Task: estimate the ML-r2SCAN+rVV10 result for Bi2K3Rb3 (P3m1, #156).
Answer: theoretical density 3.44 g/cm^3

Q: What does ML-r2SCAN+rVV10 give for As2Sn4Te (P4/nmm, #129)?
A: The theoretical density is 6.58 g/cm^3.

Q: What does ML-r2SCAN meta-GGA give for Zr7Ge (P222)?
A: The theoretical density is 6.71 g/cm^3.

Q: What does ML-r2SCAN meta-GGA give for CoPY (Pnma, #62)?
A: The theoretical density is 6.21 g/cm^3.